Estimated by a model fitted to DFT

{"formula": "4H-SiC", "case": "Ge_C–O_i pair", "xc": "ML-hybrid DFT (HSE06)", "remark": "shallow levels aren't counted", "(+/0) charge transition level above the VBM [eV]": 0.78}
{"formula": "monoclinic HfO2", "sg": "P2_1/c", "case": "N_O–V_O pair", "xc": "estimated hybrid DFT (HSE06)", "remark": "shallow levels aren't counted", "(7+/6+) charge transition level below the CBM [eV]": 5.48}